Neural-network predictions for possibly hypothetical materials (not calculations).

Q: What does ML-DFT-r2SCAN give for Ca₂Rh₃Al₅ in Amm2, orthorhombic?
A: The shear elastic modulus is 41 GPa.